Estimates for ideal, clean interfaces

Within ML-estimated r2SCAN+rVV10, the interface between W (110) and CoSi$_2$ (111) (remark: this method has passed no lab check, and failed one on pairs that react) is found to have an interface separation energy of 4.5 J/m^2.

Within ML-estimated r2SCAN+rVV10, the interface between Pd (111) and NiGe (011) (remark: this method has passed no lab check, and failed one on pairs that react) is found to have an interface separation energy of 3.4 J/m^2.

RhTe (10-10)/tetragonal PbTiO$_3$ (100) was studied in ML-estimated r2SCAN+rVV10 (remark: this method failed a lab check: work of separation), where its work of separation per unit area equals 0.5 J/m^2.

R-3m MoB2(10-14) on P63mc Ru7B3(10-10) was studied in ML-estimated r2SCAN+rVV10, where its work of separation per unit area equals 4.1 J/m^2.

Within ML-estimated r2SCAN+rVV10, Pm-3m MgAg(110) on P4/nmm CuMnAs(100) is found to have a work of separation per unit area of 1.8 J/m^2.

Within ML-estimated r2SCAN+rVV10, Co$_2$B (101)/NaCl (100) (remark: this method failed a lab check: work of separation) is found to have a work of separation per unit area of 0.8 J/m^2.

Within ML-estimated r2SCAN+rVV10, HfW$_2$ (111)/Ir (110) is found to have a work of separation per unit area of 6.2 J/m^2.

P6/mmm LaCu2(0001) on P63mc Ru7B3(0001) was studied in ML-estimated r2SCAN+rVV10, where its work of separation per unit area equals 3.8 J/m^2.

Within ML-estimated r2SCAN+rVV10, TmIn$_3$ (110)/RhTe (10-10) is found to have a work of separation per unit area of 1.7 J/m^2.

Within ML-estimated r2SCAN+rVV10, I4/mcm Co2B(101) on Fm-3m Ac(100) is found to have a work of separation per unit area of 3.4 J/m^2.

Within ML-estimated r2SCAN+rVV10, cubic CdS (111)A/cubic CuI (111)B is found to have a work of separation per unit area of 0.9 J/m^2.

Within ML-estimated r2SCAN+rVV10, HfC (100)/BaSe$_3$ (001) (remark: this method failed a lab check: work of separation) is found to have a work of separation per unit area of 1 J/m^2.